Surrogate-model predictions

Pd atom at an interstitial site in charge state +2 in ZnS (zinc-blende) was studied in estimated r2SCAN, where its migration energy equals 0.83 eV.

Interstitially diffusing Cl with charge +3 in SiC (F-43m) (3C) was studied in ML-predicted r2SCAN, where its long-range migration barrier equals 2.8 eV.

Within ML-estimated r2SCAN, I_N bound to a nearest-neighbour N vacancy in TaN (P-6m2) (WC-type) is found to have a migration barrier of 5.08 eV.

Within ML-predicted r2SCAN, interstitial Te atoms with charge +2 in Ge (Fd-3m) (diamond-cubic) is found to have a kinetic barrier to long-range diffusion of 1.33 eV.

Within ML-estimated r2SCAN, interstitial iron diffusion in YOF (R-3m) (rhombohedral, charge +3) is found to have a migration barrier of 2.24 eV.

Within ML-predicted r2SCAN, vacancy-assisted As on O sites (with V_O) [-1] in tetragonal ZrO2 is found to have an energy barrier for diffusion (excluding formation) of 3.56 eV.

Within ML-predicted r2SCAN, the +1 state of the Cl_O-V_O pair in Y3Al5O12 (Ia-3d) (garnet) is found to have an activation energy for migration of 3.59 eV.

Within ML-estimated r2SCAN, gallium migration by the interstitial mechanism in CaF2 (Fm-3m) (fluorite-type, charge -1) is found to have a hopping barrier for long-range diffusion of 0.74 eV.

Within ML-r2SCAN, bromine migration by the interstitial mechanism in GaSb (F-43m) (zinc-blende, charge -1) is found to have a migration barrier of 0.98 eV.

Within ML-estimated r2SCAN, Co_i, q = +2 in TiO2 (I41/amd) (anatase) is found to have a migration enthalpy of 0.79 eV.

Within ML-estimated HSE06, diffusing Cu interstitials in the +2 charge state in zinc-blende ZnTe is found to have a migration barrier of 0.43 eV.

N on Ni moving with a neighbouring V_Ni in fluorite-type NiSi2 was studied in ML-r2SCAN, where its activation energy for migration equals 3.03 eV.

Within ML-estimated r2SCAN, Cd hopping via vacancies in C (Fd-3m) (diamond-cubic, on C's site, paired with a vacancy of C, charge +2) is found to have a migration barrier of 8.42 eV.

Vacancy-mediated K diffusion in Y2O3 (Ia-3) (bixbyite, on Y's site, paired with a vacancy of Y, charge -5) was studied in estimated r2SCAN, where its migration barrier equals 2.47 eV.

N hopping via vacancies in HfO2 (P21/c) (monoclinic, on O's site, paired with a vacancy of O, charge +1) was studied in estimated r2SCAN, where its migration barrier equals 2.26 eV.

Within estimated r2SCAN, zinc hopping via vacancies in Ga2O3 (C2/m) (β-phase, on Ga's site, paired with a vacancy of Ga, charge -3) is found to have an activation energy for migration of 2.09 eV.

Interstitially diffusing He in Ir (Fm-3m) (fcc) was studied in ML-predicted r2SCAN, where its migration barrier equals 0.44 eV.

Within ML-HSE06, vacancy-assisted Fe on Mg sites (with V_Mg) [+1] in MgO (Fm-3m) (rock-salt) is found to have a migration barrier of 2.72 eV.

Within ML-predicted r2SCAN, I on interstitial sites in charge state +3 in AlAs (F-43m) (zinc-blende) is found to have a migration barrier of 1.79 eV.

Within estimated r2SCAN, Fe_Al + V_Al complex [-1] in AlN (wurtzite) is found to have a hopping barrier for long-range diffusion of 2.78 eV.

Within surrogate r2SCAN, Ni migration by the interstitial mechanism in Al2O3 (C2/m) (θ-phase, charge +1) is found to have a migration barrier of 0.13 eV.

The interstitial Zn atom with charge 0 in Si3N4 (β-phase) was studied in surrogate HSE06, where its migration energy equals 0.13 eV.

Mobile interstitial F [+1] in Sc2O3 (bixbyite) was studied in ML-predicted HSE06, where its energy barrier for diffusion (excluding formation) equals 2.67 eV.

The +6 state of W_int in bixbyite In2O3 was studied in ML-predicted r2SCAN, where its migration barrier equals 1.78 eV.